# Values estimated by a neural network (not simulated directly)

Task: estimate the ML-r²SCAN result for Ag₆TiTaS₈ (space group P1̄).
Answer: shear modulus μ 8.3 GPa

Q: What does ML-r2SCAN with HSE06 band edges give for Co2P on InAs(110) (remark: this method failed a lab check)?
A: The barrier height Φ$_{Bn}$ is -0.51 eV.